Within ML-r2SCAN+rVV10 with HSE06 band edges, P-43m Cu3NbSe4(110) on P-4m2 InGaAs2(100) [zincblende (110)] is found to have a VBO (film relative to the substrate) of -0.50 eV.
Rh5Si6 (Immm) was studied in ML-DFT (r2SCAN), where its K0 equals 202 GPa.
Within ML-r2SCAN+rVV10, the CaWO4(001) [I4_1/a]/InNbO4(110) [P2/c] interface (remark: this method failed a lab check) is found to have an interface separation energy of 1.20 J m-2.
La3BeSbS7 (P63) was studied in an ML model of a calculation of effective masses (r2SCAN on HSE06's structure, without spin-orbit coupling), where its average effective mass of holes equals 1.16 m_e.
Within ML-hybrid DFT (HSE06), Na4Al3Ge3O12I (P-43n) is found to have a high-frequency dielectric constant of 2.39.
LaAl0.5Lu0.5O3/LaAl0.25Sc0.75O3 grown on SrSnO3(001) was studied in an ML model of a dielectric-dependent hybrid + spin-orbit coupling (remark: this method failed a lab check), where its CBO (second layer relative to the first layer) equals -0.43 eV.
Within ML-r2SCAN with HSE06 band edges, the CoPt3/GaP(110) interface (remark: this method failed a lab check) is found to have an electron injection barrier of 1.28 eV.
Within ML-DFT (r2SCAN), Ba2CeTiO6 (C2/m) is found to have an estimated E_gap of 2.41 eV.
Within ML-DFT (r2SCAN), La2Ni2Zn (Cmmm) is found to have an unscreened plasma frequency of 3.94 eV.
Within ML-r2SCAN+rVV10 with HSE06 band edges, R-3m PtCoO2(0001) on R-3m SnSb2Te4(0001) (remark: this method failed a lab check) is found to have an electron injection barrier of -0.10 eV.
Within ML-r2SCAN+rVV10, Ac2Pb2O7 (111) (Fd-3m) is found to have a γ_surf of 1.12 J m-2.
Within ML-HSE06 + spin-orbit coupling, In0.25Ga0.75As0.3125Sb0.6875/GaPSb (93.75% Sb) grown on InAs(110) (remark: this method failed a lab check) is found to have a VBO (first layer relative to the second layer) of -0.09 eV.